Within ML-r2SCAN meta-GGA, La4Sc4PSe10Br (P4/mmm) is found to have a bulk modulus of 64 GPa.

ZnMn2S4 (Fd-3m, #227) was studied in ML-r2SCAN meta-GGA (remark: without LO-TO splitting), where its highest zone-center phonon equals 359 cm-1.